Task: estimate the ML-r2SCAN+rVV10 result for Br1 H8 I1 N2 (Fdd2).
Answer: conduction-band effective mass 0.40 m₀

Q: What does ML-r2SCAN+rVV10 give for Cl2 F1 I7 Na10 (P2/c)?
A: The conduction-band effective mass is 0.34 m₀.

Task: estimate the ML-r2SCAN result for lanthanum borate (Cmcm).
Answer: conduction-band effective mass 4.8 m₀

Task: estimate the ML-r2SCAN+rVV10 result for Al1 Hg1 In1 Te4 (I-4).
Answer: conduction-band effective mass 0.217 m₀

Q: What does ML-r2SCAN+rVV10 give for B2 Bi2 Ca1 O7 (Pnma)?
A: The conduction-band effective mass is 0.85 m₀.

Q: What does ML-r2SCAN+rVV10 give for Cd1 Cs4 Ge2 O7 (P-1)?
A: The conduction-band effective mass is 0.44 m₀.

Task: estimate the ML-r2SCAN result for Mg2ZnSn3O9 (Pm).
Answer: conduction-band effective mass 0.29 m₀

Task: estimate the ML-r2SCAN+rVV10 result for Cl2 Te1 Zn2 (R-3m).
Answer: conduction-band effective mass 0.34 m₀

Q: What does ML-r2SCAN give for monocalcium aluminate (P4122)?
A: The conduction-band effective mass is 0.44 m₀.

Task: estimate the ML-r2SCAN+rVV10 result for Cl6 In1 K1 Mg1 (P-31c).
Answer: conduction-band effective mass 1.09 m₀

Q: What does ML-r2SCAN+rVV10 give for CsKLa2S4 (C2)?
A: The conduction-band effective mass is 0.69 m₀.

Q: What does ML-r2SCAN give for Gd5 I1 O10 Se2 (R3m)?
A: The conduction-band effective mass is 1.93 m₀.